Surrogate-model predictions

With estimated r²SCAN+rVV10, we obtain for the hexagonal TaB$_{2}$(0001)/rhombohedral RbHoSe$_{2}$(0001) interface (remark: this method failed a lab check: work of separation) a work of separation per unit area of 0.48 J/m2.
Calculations on the A15 W(110)/monoclinic ScTaO$_{4}$(110) interface with estimated r²SCAN+rVV10 (remark: this method failed a lab check: work of separation) yield a work of separation per unit area of 2.21 J/m2.
With estimated r²SCAN+rVV10, we obtain for the cubic YSe(100)/tetragonal TiAlN$_{2}$(001) [rock salt (100)] interface a work of separation per unit area of 0.94 J/m2.
Calculations on the cubic ErSb(100)/cubic ZrN(100) interface with estimated r²SCAN+rVV10 yield a work of separation per unit area of 1.34 J/m2.
With estimated r²SCAN+rVV10, we obtain for the anti-Ruddlesden-Popper Na$_{4}$OI$_{2}$(001)/orthorhombic Sr$_{2}$Sn(100) interface a work of separation per unit area of 0.26 J/m2.
Calculations on the cubic LuS(100)/hexagonal VB$_{2}$(10$\bar{1}$2) interface with estimated r²SCAN+rVV10 yield a work of separation per unit area of 2.49 J/m2.
With estimated r²SCAN+rVV10, we obtain for Pm-3m TmIn3(100) on P-4m2 HgCdTe2(100) [zincblende (110)] (remark: this method failed a lab check: work of separation) a work of separation per unit area of 1.13 J/m2.
Calculations on the pyrochlore Bi$_{2}$Ru$_{2}$O$_{7}$(100)/body-centered cubic K(100) interface with estimated r²SCAN+rVV10 yield a work of separation per unit area of 1.96 J/m2.